These calculated values have been blurred a little, so none is exact

compound & case & functional & pair binding energy at total charge +3 [eV] \\
\hline
wurtzite GaN & In_Ga-Ga_i complex & approximate HSE06 & 0.09 \\